A fitted model's guesses (not simulated directly)

We ran ML-r2SCAN on dilute-limit Si incorporation in Sn (tin) (I4$_1$/amd, tetragonal) and found that its heat of solution from its element is 0.95 eV. When Na$_3$InS$_3$ (I4/mmm, tetragonal) is calculated with ML-r2SCAN, the electronic permittivity is 3.92.